These calculated values have been blurred a little, so none is exact.

If you need the (+2/+1) charge transition level above the VBM for F on O's site next to Ti on Mg's site in MgO (Fm-3m), approximate DFT-HSE06 gives about 4.55 eV.
What does approximate DFT-r2SCAN give for the (+2/0) charge transition level above the VBM of the Si-H pair ($\mathrm{Si_{In}}$–$\mathrm{H_{i}}$) in CuAu-I ordered As$_2$GaIn (P-4m2, ordered alloy phase)? about 0.6 eV.
With approximate DFT-HSE06, the acceptor ionization energy (0/−1) for Cu on Zn's site next to N on O's site in wurtzite ZnO (P63mc) is about 1.40 eV.
Within approximate DFT-r2SCAN, the (0/−2) charge transition level above the VBM for the vacancy-H pair ($\mathrm{v_{Al}}$–$\mathrm{H_{i}}$) in rhombohedral AlLaO$_3$ (remark: the host may rearrange around v_Al–H_i(0)) comes to about 0.4 eV.
The short answer is that the approximate DFT-r2SCAN (+1/0) charge transition level above the VBM for Mg on B's site next to S on N's site in BN (F-43m) is -0.3 eV.
As for F substituting for O ($\mathrm{F_{O}}$) in alpha-quartz GeO$_2$ (P3$_1$21), the (+1/−1) charge transition level above the VBM with approximate DFT-r2SCAN comes out at about 3.42 eV.
Modelling C on N's site next to a vacancy of N in BN (F-43m) (remark: C_N–v_N can rearrange into a lower defect) with approximate DFT-r2SCAN, one finds that the (+2/+1) charge transition level above the VBM is 0.70 eV.
